# Predictions of a model fitted to DFT for known or invented materials (not first-principles results)

When CuZnHgAlSe₄ (I-4, No. 82) is calculated with ML-r2SCAN+rVV10, the estimated band gap is 0.62 eV. We ran ML-r2SCAN+U on Al2SeF4 (Cmmm) and found that its estimated band gap is 2.83 eV. When Ga2Si5O13 (C2/c) is calculated with ML-r2SCAN+rVV10, the estimated band gap is 5.10 eV. When AgTi₂O₆ (P-62m, No. 189) is calculated with ML-r2SCAN+rVV10, the estimated band gap is 0.00 eV.